These calculated values have been blurred a little, so none is exact.

Going by approximate r2SCAN (VASP, relaxed), the change in n-type Schottky barrier height for wide sample 4 of the a-Ti<sub>0.50</sub>(Si,Ge)0.50/Si<sub>0.5</sub>Ge<sub>0.5</sub> junction with the S-on-Si defect at film site 9 (coordination shell: 6 Ti + 2 Ge) should be 0.09 eV.
If approximate r2SCAN (VASP, relaxed) is used for Ga for Si in the film (site 5, with 6 Ti and 2 Si as neighbours) at a contact of amorphous Ti0.50Si0.50 on Si, sample 6, the resulting change in n-type Schottky barrier height is -0.04 eV.
The approximate r2SCAN (VASP, relaxed) data give the change in n-type Schottky barrier height for S substituting for Si in atomic layer 1 of the interface between amorphous Ti<sub>0.50</sub>Si<sub>0.50</sub> and Si (site 2, coordinated by 2 Ti and 3 Si, sample 6) as 0.0 eV.
For substitutional Sn on Si site 1 (3 Ti, 2 Ge and 1 Si neighbors) in plane 1 of the amorphous Ti<sub>0.62</sub>(Si,Ge)0.38/Si<sub>0.5</sub>Ge<sub>0.5</sub> interface (sample 3), the approximate r2SCAN (VASP, relaxed) change in n-type Schottky barrier height is -0.06 eV.
For the change in n-type Schottky barrier height of B substituting for Si in atomic layer 2 of the interface between amorphous Ti<sub>0.50</sub>Si<sub>0.50</sub> and Si (site 2, coordinated by 1 Ti and 3 Si, sample 16), approximate r2SCAN (Ansatz, unrelaxed, k points: 2) yields 0.25 eV.
